Machine-learning estimates, not calculations

[estimated r2SCAN+rVV10] Pm-3n Mo3Ga(100) on Fm-3m PbF2(111) (remark: this method failed a lab check: work of separation): work of separation = 1.07 J/m²
[estimated r2SCAN+rVV10] Fd-3m LiGa(111) on Pm-3m Sc3InN(111): work of separation = 1.63 J/m²
[estimated r2SCAN+rVV10] hexagonal CdSe (11-20) with a triclinic CaGe₂O₅ (100) overlayer: work of separation = 0.43 J/m²
[estimated r2SCAN+rVV10] W (110) [Im-3m] with a TiSi₂ (021) [Cmcm] overlayer: work of separation = 4.3 J/m²
[estimated r2SCAN+rVV10] orthorhombic Ge₂ON₂ (100) with a rhombohedral PtCoO₂ (01-12) overlayer (remark: this method failed a lab check: work of separation): work of separation = 1.63 J/m²
[estimated r2SCAN+rVV10] cubic Rh₂P (111) with a tetragonal CoPt (001) overlayer: work of separation = 3.01 J/m²
[estimated r2SCAN+rVV10] orthorhombic SrRuO₃ (100) with a cubic ScAl₃ (110) overlayer: work of separation = 3.49 J/m²
[estimated r2SCAN+rVV10] Fm-3m TaC(100) on Fm-3m LiI(100) (remark: this method failed a lab check: work of separation): work of separation = 0.42 J/m²
[estimated r2SCAN+rVV10] Cmcm YSi(010) on P63/mcm Hf5Al3N(10-11): work of separation = 2.53 J/m²
[estimated r2SCAN+rVV10] rhombohedral RbLaO₂ (10-14) with a cubic Pt (110) overlayer (remark: this method failed a lab check: work of separation): work of separation = 1.6 J/m²
[estimated r2SCAN+rVV10] cubic SrO (100) with a cubic YMg (110) overlayer (remark: this method failed a lab check: work of separation): work of separation = 1.01 J/m²
[estimated r2SCAN+rVV10] Pm-3m VRh3(110) on Ia-3 Lu2O3(110) (remark: this method failed a lab check: work of separation): work of separation = 2.64 J/m²
[estimated r2SCAN+rVV10] P6/mmm BaAg5(0001) on Fm-3m K2PtCl6(111) (remark: this method failed a lab check: work of separation): work of separation = 1.18 J/m²
[estimated r2SCAN+rVV10] cubic ScPt (110) with a cubic VIr₃ (110) overlayer: work of separation = 4.32 J/m²
[estimated r2SCAN+rVV10] cubic BeTe (110) with a cubic LiAlSi (110) overlayer: work of separation = 1.44 J/m²
[estimated r2SCAN+rVV10] hexagonal NbSe₂ (0001) with a cubic V₃Sb (111) overlayer: work of separation = 2.33 J/m²